Compound; Space group; Functional; Remark; Highest phonon wavenumber at q = 0 (without LO–TO splitting) [cm⁻¹]
BeZnSi2As4; I-4, tetragonal; ML-r²SCAN; without LO-TO splitting; 497
CaBi2Ta2O9; Cmc21, orthorhombic; ML-r²SCAN; without LO-TO splitting; 922
Gd2O2(SeO4); Im-3m, cubic; ML-r²SCAN; without LO-TO splitting; 834
BiYTe3; R3m, rhombohedral; ML-r2SCAN+rVV10; without LO-TO splitting; 177
La7S3; P63mc, hexagonal; ML-r²SCAN; without LO-TO splitting; 215
FeAsNi; Pmn21, orthorhombic; ML-r²SCAN; without LO-TO splitting; 286
Ti8C7N; P-1, triclinic; ML-r²SCAN; without LO-TO splitting; 758
Sm3Cr3B2Se9S3; C2, monoclinic; ML-r²SCAN; without LO-TO splitting; 812
Mn3Sb2P; P-62m; ML-r2SCAN+rVV10; without LO-TO splitting; 334
HfFeRhZn; F-43m; ML-r²SCAN; without LO-TO splitting; 221
ZnCrTiS4; Imma, orthorhombic; ML-r²SCAN; without LO-TO splitting; 392
CuZrGeO5; P212121, orthorhombic; ML-r²SCAN; without LO-TO splitting; 848
Li2AlCrO4; P-3m1, trigonal; ML-r2SCAN+U; without LO-TO splitting; 720
Rb14TiNiPb7F48; P-1, triclinic; ML-r2SCAN+U; without LO-TO splitting; 581
LiGaCl3; Pnma; ML-r²SCAN; without LO-TO splitting; 378
WOF; I4/mmm, tetragonal; ML-r²SCAN; without LO-TO splitting; 681